Neural-network predictions for materials that may not exist (not first-principles results):

Compound; Symmetry; System; Theory; Remark; Result
Zn(0001) on Al-ended LiAlO2(101) (γ-LiAlO2 structure); -; -; ML-r²SCAN+rVV10; this method failed a lab check; work of separation 0.85 J/m²
MgS; P63/mmc; (10-10) surface; ML-DFT-r2SCAN; -; VBM depth below vacuum 6.06 eV
CrICl; Cm, No. 8; -; ML-r²SCAN+U; -; compression modulus 13.4 GPa
Ta3NbFe4Co4; Pmna, No. 53; -; ML-DFT-r2SCAN; -; compression modulus 204 GPa
1L-phosphorene/NiTe2; -; -; ML-r²SCAN+rVV10; -; unrelaxed interfacial cleavage energy 0.34 J/m²
Th6Mg3Zr6Ti2O2; P4/mmm, No. 123; -; ML-DFT-r2SCAN; -; compression modulus 80 GPa
Ag4ThMo4O16; I4_1/a, No. 88; -; ML-DFT-r2SCAN; -; elastic shear modulus 17.2 GPa
NiSnP8Ru3; I4/m, No. 87; -; ML-DFT-r2SCAN; -; elastic shear modulus 102 GPa